According to ML-r2SCAN meta-GGA, a (10-11)-oriented surface of Ir₃GdC₂ (P6/mmm) has a surface energy per unit area of 1.70 J/m^2.

According to ML-DFT (PBEsol), a (133)-oriented surface of Au₂AgZn₆ (Fmmm) has a surface energy per unit area of 0.93 J/m^2.

According to ML-r2SCAN meta-GGA, a (51-1)-oriented surface of GaLaCa₃Sb₄ (C2/m) has a surface energy per unit area of 0.51 J/m^2.

According to ML-r2SCAN meta-GGA, a (10-17)-oriented surface of V₂Gd₂O₂S₃ (R-3m) has a surface energy per unit area of 0.98 J/m^2.

At the ML-r²SCAN+rVV10 level, a (20-3)-oriented surface of In₄Cd₃Se₉ (C2) shows a surface energy per unit area of 0.58 J/m^2.

At the ML-r2SCAN meta-GGA level, a (12-30)-oriented surface of Mo₃BaSe₃ (P6₃/m) shows a surface energy per unit area of 0.42 J/m^2.

At the ML-r2SCAN meta-GGA level, a (02-21)-oriented surface of NbFe₃Sc₂ (R-3m) shows a surface energy per unit area of 2.12 J/m^2.

According to ML-r²SCAN+rVV10, a (0001)-oriented surface of Zn₈Cd₇EuTe₈Se₈ (R3m) has a surface energy per unit area of 0.54 J/m^2.